Estimated by a model fitted to DFT

We ran ML-predicted r2SCAN+rVV10 on BaMgF₄(010) covered by Sr₂SnS₄(010) and found that its work of separation (WoS) is 0.6 J/m².